ML estimates (not first-principles results).

ML-r2SCAN, quasi-harmonic to first order predicts that Y12Ni5Ga (Immm) has a mean linear thermal expansion coefficient at 300 K from r2SCAN of 11.9 ppm/K.
ML-r2SCAN+rVV10 gives the (-221) surface of C9H19NO7 (P1) an ionization potential (IP) of 5.91 eV.
ML-HSE06 + spin-orbit coupling gives In0.375Al0.625As0.6875Sb0.3125/In0.4375Al0.4375Ga0.125As0.8125Sb0.1875 on GaAs(001) (remark: this method failed a lab check) a valence band lineup (In0.375Al0.625As0.6875Sb0.3125 measured from In0.4375Al0.4375Ga0.125As0.8125Sb0.1875) of 0.12 eV.
ML-r2SCAN+rVV10 with HSE06 band edges predicts that P4/mmm NbIr(101)/P63/mmc BN(0001) (remark: this method failed a lab check) has an electron injection barrier of 2.25 eV.
ML-r2SCAN with HSE06 band edges predicts that an oxygen vacancy defect in Al3AuO6 (R-3) (remark: further charges may be stable) has a trap level E_t − E_v (0/+) of 1.84 eV.
ML-HSE06 with spin-orbit coupling where it matters, averaged at 300 K gives C10H14CuIS2 (C2/m) an average hole effective mass (HSE06) of 6.7 m0.
ML-r2SCAN+rVV10 predicts that amorphous Ti54Si27Ba19 oxide (remark: a learned potential made the glass) has an elastic modulus (E) of 78 GPa.
ML-r2SCAN gives TaPd3 in contact with InAlAs2(110) a γ_int of 0.53 J/m².